Calculated results with some random noise added

- diamond cubic Si (Fd-3m), As substituting for Si in the first coordination shell of the Si interstitial: approximate HSE06 association energy for As_Si(+1) + Si_i(0) → As_Si–Si_i(+1) 0.68 eV
- monoclinic HfO2 (P21/c), substitutional La on the Hf sublattice paired with a Sn atom occupying a Hf site: approximate HSE06 binding energy evaluated at mid-gap 0.36 eV
- bulk hexagonal BN, B on N's site next to B on N's site: approximate HSE06 charge-neutral pair binding energy 2.97 eV
- baddeleyite (ZrO2), substitutional Si on the Zr sublattice next to a V_O vacancy: approximate HSE06 (remark: some electrons of Si_Zr(-2) may be the host's own) complex binding energy, Si_Zr(-2) + v_O(0) → Si_Zr–v_O(-2) 0.58 eV
- corundum (Al2O3), Y occupying one Al site adjacent to Ca substituting for Al: approximate HSE06 binding energy of the complex formed via Ca_Al(-1) + Y_Al(0) → Ca_Al–Y_Al(-1) -0.12 eV
- wurtzite GaN, first-neighbour pair formed by a single Ge atom replacing Ga and the Si_Ga substitutional defect: approximate HSE06 binding energy, neutral complex from neutral partners -0.67 eV
- zincite (ZnO), O vacancy beside S at an O site: approximate HSE06 complex binding energy with E_F at the conduction band's bottom 0.18 eV
- ZB GaAs, complex of nitrogen on the arsenic site and selenium substituting for arsenic: approximate HSE06 (remark: the host may rearrange around N_As–Se_As(-1)) stabilization energy of the pair in N_As(0) + Se_As(+1) + 2 e⁻ → N_As–Se_As(-1) 0.28 eV